However they are worded, all statements below give machine-learned estimates of the named method's results, not calculations or measurements. Some random noise has been added.

For the pair binding strength (energy by which the neutral pair lies below its separate neutral constituents) of an extra W atom between lattice sites with interstitial Cu as its nearest neighbour in InGaAs2, ML-HSE06 yields 0.36 eV.
ML-r2SCAN puts the interface segregation energy (referenced to the dopant inside the semiconductor, negative if the best interface site attracts it) for the amorphous Al0.6Nd0.4O1.5/Si(001) heterointerface hosting the Pt_i defect (remark: an idealized interface; a learned potential made the glass) at -0.9 eV.
The ML-HSE06 result for the neutral binding energy (referenced to the two isolated neutral defects, positive if pairing is favoured) of interstitial Li immediately neighbouring the Ag_i defect in SiGe is 0.61 eV.
Applied to CoAl(110) on TiC(001) (rock salt structure) with 1.8e14 atoms/cm² of P between them (remark: not checked against measurements), ML-r2SCAN gives the relaxed work of separation as 1.79 J/m2.
Method: ML-HSE06; property: interstitial binding energy (relative to the existing neutral cluster and a distant neutral interstitial, positive if bound); structure: Ge (Fd-3m) containing the H interstitial attached to a vacancy whose nearest neighbours include one N; value: 2.6 eV.
The table lists the ML-HSE06 pair binding energy (neutral charge states, negative if unbound) for one P atom in place of a host Ge atom in the first coordination shell of Cu on the Ge sublattice in germanium as about 1.45 eV.
The segregation energy per dopant atom that ML-r2SCAN assigns to B substituting for Si located at the Si(111)/Ni5Ga3 (relaxed from COD 1523251) boundary (remark: an idealized interface) is -0.2 eV.
The ML-r2SCAN+rVV10 data give the relaxed work of separation (cost per unit area of detaching the film, with the impurity on the more favourable face) for an overlayer of Al(001) on cubic perovskite-type SrVO3(110) with an amount of C equivalent to 0.81 ML at the buried interface (remark: this method has passed no lab check, and failed one on pairs that react) as 1.4 J/m².
